{"compound": "manganese", "space_group": "P4_132", "system": "Ti in dilute solid solution", "method": "ML-r²SCAN", "solution energy referenced to the solute's elemental chemical potential [eV]": -0.2}